Output of a DFT surrogate for known or invented materials

F<sub>3</sub>Y in P4/nmm, native fluorine interstitial; ML-HSE06 (remark: further charges may be stable); transition level below conduction band (+1/0) 8.4 eV
CdSnP2 in I-42d, Sn on P's site; ML-HSE06 (remark: further charges may be stable); transition level below conduction band (+1/0) 0.9 eV
AlSb in P6<sub>3</sub>mc, silicon substituting for aluminum; ML-HSE06 (remark: further charges may be stable); transition level below conduction band (+1/0) 0.3 eV
RhSSn in P2<sub>1</sub>/c, interstitial hydrogen atom; ML-DD-RSH-CAM (remark: further charges may be stable); transition level below conduction band (+1/0) 0.0 eV
Ba<sub>2</sub>S<sub>4</sub>Ti in P2<sub>1</sub>/m, niobium substituting for titanium; ML-r²SCAN+rVV10 with HSE06 band edges (remark: further charges may be stable); transition level below conduction band (+1/0) 0.9 eV
In<sub>6</sub>O<sub>12</sub>Te in R-3, interstitial zinc atom; ML-HSE06 (remark: further charges may be stable); transition level below conduction band (+1/0) 0.1 eV
Sr2OTe in P4/nmm, O on Te's site; ML-DD-RSH-CAM (remark: further charges may be stable); transition level below conduction band (+1/0) 2.7 eV
Ga<sub>2</sub>O<sub>3</sub> in P-42<sub>1</sub>c, nitrogen substituting for oxygen; ML-DD-RSH-CAM (remark: further charges may be stable); transition level below conduction band (+1/0) 3.5 eV